# Output of a DFT surrogate for real and hypothetical materials (not simulated directly)

Calculations on a dilute Se solute in Si (space group I41/amd) with ML-r2SCAN yield a solution energy referenced to the solute's elemental chemical potential of 0.38 eV. Calculations on Fr3CoCl6 (space group #2) with ML-r2SCAN yield an effective mass (holes) of 10.1 m₀. With ML-r2SCAN, we obtain for a neutral Al vacancy in Ta3Fe8Al (space group #156) (Al-rich) a formation enthalpy of 2.96 eV. Calculations on Ca3Th3MoN8 (space group #166) with ML-HSE06 yield an estimated band gap of 1.48 eV. Calculations on a Zn vacancy in Ag14Zn2Te9 (space group #2) with ML-r2SCAN+rVV10 with HSE06 band edges (remark: further charges may be stable) yield a (1-/0) defect level above the top of the valence band of 0.03 eV. With ML-r2SCAN, we obtain for Ti5Ge3O (space group P63/mcm) a room-temperature resistivity of 59 uOhm cm. Calculations on Hf2Ga3 on O-terminated diamond(001) with ML-r2SCAN yield a γ_int of -4.15 J/m². Calculations on La5Ir2Pt2(100) surface (space group #64) with ML-RPBE yield a DFT (RPBE) adsorption energy for H* of -0.50 eV. With ML-r2SCAN with HSE06 band edges, we obtain for Mo3Si on AlN(000-1) (remark: this method failed a lab check) an n-type SBH of 2.36 eV. With ML-r2SCAN, we obtain for a-B20Fe70Sr10 (remark: a learned potential made the glass; the modulus is about 15% above a fully relaxed glass's) a Young modulus of 105 GPa. Calculations on the Ag(100)/single-layer Sb2Te3 contact with ML-r2SCAN+rVV10 with HSE06 band edges (remark: this method failed a lab check) yield an n-type SBH of -0.30 eV. With ML-r2SCAN, we obtain for CaTa11Ag2S22 (space group #5) a shear elastic modulus of 27.9 GPa. With ML-r2SCAN+rVV10 with HSE06 band edges, we obtain for cubic InP(100)/orthorhombic SrH2(001) a valence band offset ΔE_v (positive if lower in the substrate) of 1.80 eV. Calculations on (Sm,Ta)O_x-inserted amorphous SiO2/HfO2 (inserted cations: 75% Sm, 25% Ta) with ML-r2SCAN (remark: a learned potential made the glass; this method failed a lab check; the HfO2 is largely crystalline) yield a gate threshold voltage shift of -0.357 V. Calculations on amorphous La49Si39Al12 oxide with ML-HSE06 (remark: a learned potential made the glass) yield an estimated E_g (with band tails) of 5.63 eV. With ML-r2SCAN+U, we obtain for Ba2LaCo2TaO8 (space group #10) an effective mass (holes) of 2.10 m₀. With ML-DD-r2SCANH with spin-orbit coupling, we obtain for AgIn5Se4S4 (space group #111) an estimated band gap of 1.56 eV. With ML-HSE06 on a learned potential's paths, we obtain for In migration by the interstitial mechanism in Ga3InAs4 (space group P-43m) (charge: 3, path: the easiest) a migration energy barrier of 0.82 eV. Calculations on Li3U3Al4V8O35 (space group #161) with ML-HSE06 yield an estimated band gap of 2.94 eV. With ML-HSE06 with spin–orbit coupling, we obtain for the In0.5Ga0.5P/Zn0.75Mg0.25Se interface grown on GaAs(001) (remark: this method failed a lab check) a conduction band offset ΔE_c (positive if lower in the first layer) of 0.00 eV. With ML-r2SCAN+rVV10, we obtain for Zr3Al3Te7Pt7 (space group #12) an estimated band gap of 0.00 eV. Calculations on tetragonal Ta4N5(100)/cubic Cu3Au(111) with ML-r2SCAN+rVV10 (remark: this method failed a lab check) yield a work of interfacial separation of 2.28 J/m². With ML-HSE06, we obtain for Sr2HfVC2N2 (space group P63/mmc) an estimated band gap of 0.00 eV. Calculations on the (301) surface of NiCr2O4 (space group Imma) with ML-r2SCAN yield an ionisation energy of 4.67 eV.